Surrogate-model predictions

1. zinc-blende GaSb (F-43m), nearest-neighbor pair of interstitial K and Y on the Ga site: ML-predicted HSE06 fixed-charge binding energy (q = +1) 0.11 eV
2. monoclinic HfO2 (P21/c), F substituting for O paired with a Ni atom at an interstitial site: surrogate HSE06 binding energy associated with F_O(-1) + Ni_i(-2) → F_O–Ni_i(-3) 0.94 eV
3. zinc-blende GaP, beryllium substituting for gallium next to a beryllium interstitial: ML-estimated HSE06 binding energy, neutral complex from neutral partners 1.79 eV
4. 4H-SiC, Bi on C's site next to Ti on Si's site: ML-estimated HSE06 reaction energy gain for Bi_C(+2) + Ti_Si(0) → Bi_C–Ti_Si(+2) 0.82 eV
5. wurtzite GaN (P63mc), nearest-neighbour pair of the C_Ga substitutional defect and substitutional Ca on the Ga site: ML-estimated HSE06 fixed-charge binding energy (q = 0) 1.17 eV
6. corundum (Al2O3), Re on the Al site next to Zn at an Al site: ML-estimated HSE06 neutral binding energy 4.28 eV
7. zinc-blende GaAs (F-43m), Be_Ga-Ni_i complex: estimated HSE06 complex binding energy, Be_Ga(-1) + Ni_i(+2) → Be_Ga–Ni_i(+1) 0.81 eV
8. wurtzite AlN, nearest-neighbour pair of Mo on the Al sublattice and one Sn atom in place of a host Al atom: ML-estimated HSE06 binding energy at E_F = mid-gap -0.43 eV
9. silicon, nearest-neighbour configuration of one Cl atom in an interstitial position and the Pd-on-Si substitution: estimated HSE06 binding energy, neutral complex from neutral partners 1.47 eV
10. sphalerite ZnSe, O on Se's site next to interstitial Fe: ML-estimated HSE06 energy lowering upon pairing, O_Se(0) + Fe_i(+2) → O_Se–Fe_i(+2) 0.31 eV
11. monoclinic ZrO2, S-on-O substitution immediately neighbouring Ge substituting for Zr: ML-predicted HSE06 pair binding energy (Ge_Zr(0) + S_O(+4) → Ge_Zr–S_O(+4)) 2.07 eV
12. Si2N2O (Cmc21), Cd_Si-F_O pair: estimated HSE06 charge-neutral pair binding energy 5.48 eV